# Machine-learning estimates for real and hypothetical materials (not simulated directly)

ML-r2SCAN+U shifted to the HSE06 gap run on Ti6NiBi3N20 [C2] finished: photon energy hν at the 10 per micron onset of direct absorption = 1.7 eV
ML-r2SCAN meta-GGA run on IrPdPt6 [P4/mmm] finished: lowest plasmon excitation energy = 23 eV